Machine-learning estimates (not calculations)

Q: What does ML-r²SCAN+rVV10 give for Mg11SnAs8 (P-3m1) (T = 300 K)?
A: The isotopically pure κph is 1.22 W/m-K.

Q: What does ML-r²SCAN+rVV10 with HSE06 band edges give for the Pnma LaCrO3(001)/P63/mmc MoTe2(0001) interface?
A: The VBM of LaCrO3 relative to MoTe2 is -1.12 eV.

Q: What does ML-r2SCAN give for the Hf–Zn antisite pair in Zn2HfO4 (I-42d) (charge: 0)?
A: The close anti-site pair energy is 1.48 eV.

Q: What does ML-r2SCAN give for OH4In8(TaH4)Cl10 (P1)?
A: The electronic dielectric permittivity εel (r2SCAN meta-GGA) is 5.08.

Task: estimate the ML-r2SCAN result for (B,Mg)Ox-inserted amorphous SiO2/HfO2 (inserted cations: 50% B, 50% Mg) (remark: a learned potential made the glass; this method failed a lab check; the HfO2 is largely crystalline).
Answer: threshold voltage shift -0.281 V

Task: estimate the ML-r2SCAN result for NiY2S4 (Fd-3m) (remark: without LO-TO splitting).
Answer: highest phonon wavenumber at q = 0 (without LO–TO splitting) 334 cm⁻¹

Q: What does ML-r²SCAN+rVV10 give for Ge12H18CdN2O6 (C2/c)?
A: The E_form is -0.45 eV/atom.

Q: What does ML-r²SCAN+rVV10 give for Rb3MgHP2O8 (P-1)?
A: The E_form is -2.47 eV/atom.